Estimates from a network trained on simulations for known or invented materials (not simulated directly):

ML-DFT-r2SCAN gives non-crystalline HfO2–SiO2–Al2O3 (68.1 mol% HfO2, 25.5 mol% SiO2, 6.4 mol% Al2O3) (remark: a learned potential made the glass) a static dielectric constant of 13.1. ML-DFT-PBEsol predicts that a (010) slab of ZnLuKSe3 in Cmcm has an ionization energy of 3.38 eV. ML-r2SCAN+rVV10 gives the V(110)/fluorite-structured CeO2(110) interface (remark: this method failed a lab check) a work of separation of 3.25 J/m². ML-DFT-r2SCAN predicts that Mn2Al3 in P-1 has a bulk modulus of 93 GPa. ML-r2SCAN with hybrid band edges gives GaN covered by a-Y0.9Si0.1O0.94N0.4 (remark: a learned potential made the glass; this method failed a lab check) an electron barrier of 1.12 eV. ML-r2SCAN+rVV10 with HSE06 band edges predicts that TiC(100) [Fm-3m] deposited on YScO3(100) [Pnma] (remark: this method failed a lab check) has an electron barrier of 3.06 eV. ML-r2SCAN+rVV10 predicts that bilayer InOI (remark: this method failed a lab check) has a work of separation of 0.227 J/m². ML-DFT-r2SCAN gives the interface between crystalline NbZrN2 and a-ZrO2, interfacial oxygen 2 nm⁻² (remark: a learned potential made the glass; this method failed a lab check) an effective work function of 3.95 eV. ML-r2SCAN+rVV10 with HSE06 band edges predicts that the NiSi2(111)/GaTe monolayer contact (remark: this method failed a lab check) has an electron barrier of 0.91 eV. ML-r2SCAN+rVV10 gives C2H6O6P2Pu in P21/c a hole mass of 13.0 m_e. ML-HSE06+SOC predicts that GaSb0.125As0.875/Ge0.90625Si0.09375, pseudomorphic on Ge(110) (remark: this method failed a lab check) has a hole barrier from the first layer into the second of -0.30 eV. ML-DFT-r2SCAN gives Ba4Mg8Zn6Cd3O21 in I-42d an electronic permittivity of 3.77. ML-DFT-r2SCAN gives Ga3MgGeN5 in C2221 (at 300 K) an isotopically pure lattice thermal conductivity of 99 W/(m K). ML-DFT-r2SCAN predicts that a (201) slab of GaIr2Lu2 in P4/mbm has an adsorption energy of F by r2SCAN of -2.32 eV. ML-r2SCAN+rVV10 gives the TiAl(101)/SiO2(111) (α-cristobalite type) interface (remark: this method failed a lab check) a work of separation of 1.14 J/m². ML-DFT-r2SCAN predicts that non-crystalline TiO2-SiO2 (molar ratio 55:45) (remark: a learned potential made the glass) has a static dielectric constant of 10.6. ML-r2SCAN+rVV10 predicts that Ni(001) on Mo2C(101) (ζ-Fe2N structure) (remark: this method failed a lab check) has a work of separation of 4.32 J/m². ML-DFT-r2SCAN predicts that the Hf_Mn + Mn_Hf antisite pair in ZnMn2Hf3 in P4/mmm (charge: 0) has an energy to exchange two nearby atoms of 0.88 eV. ML-DFT-r2SCAN predicts that FePt2Te in P4/nmm has a formation energy of -0.15 eV per atom. ML-DFT-r2SCAN gives the dilute limit of Sn doping in Hf in P63/mmc a heat of solution from its element of -0.83 eV. ML-r2SCAN with HSE06's shift predicts that non-crystalline Ta29Sb18Te20Se33 (at.%) (remark: a learned potential made the glass; this method failed a lab check) has a predicted Tauc gap of 1.47 eV. ML-r2SCAN+D3 gives non-crystalline Ga9Ge43Te9S39 (at.%) (remark: a learned potential made the glass) a formation energy of -0.19 eV/atom. ML-DFT-r2SCAN gives SnAg2CaS4 in I222 (remark: without LO-TO splitting) a highest zone-center phonon of 347 cm⁻¹. ML-r2SCAN+rVV10 predicts that non-crystalline Ge11Si47Se42 (at.%) (remark: a learned potential made the glass) has a Young's modulus of 42.3 GPa. an ML model of a learned potential gives non-crystalline Al2O3–MgO–SiO2 (41.8 mol% Al2O3, 36.9 mol% MgO, 21.3 mol% SiO2) a density of 2.78 g/cm³. ML-r2SCAN with hybrid band edges gives InGaAs2 covered by a-Y0.6Al0.4O1.5 (remark: a learned potential made the glass; this method failed a lab check) an electron barrier of 2.86 eV. ML-r2SCAN with HSE06 band edges predicts that substitutional Fe on the Al site in Al5As3S3 in Pmm2 (remark: further charges may be stable) has a transition level above valence band (+1/0) of 0.16 eV. ML-r2SCAN+U gives the (100) surface of Cu2NiF8 in Pbcn (from the bulk band edges) an ionization energy of 9.57 eV. ML-r2SCAN+rVV10 predicts that non-crystalline ZnO–Y2O3–WO3 (69.4 mol% ZnO, 15.6 mol% Y2O3, 15 mol% WO3) (remark: a learned potential made the glass) has a Young's modulus of 89 GPa. ML-r2SCAN+rVV10 with HSE06 band edges predicts that the Pb(110)/GaTe monolayer contact (remark: this method failed a lab check) has an electron barrier of 0.43 eV. ML-r2SCAN+rVV10 predicts that non-crystalline SnO2–Al2O3–GeO2 (69 mol% SnO2, 14.9 mol% Al2O3, 16.1 mol% GeO2) (remark: a learned potential made the glass) has a density of 5.65 g/cm³. ML-DFT-r2SCAN gives BaSi4P6O24 in R-3 (remark: without LO-TO splitting) a highest zone-center phonon of 1285 cm⁻¹.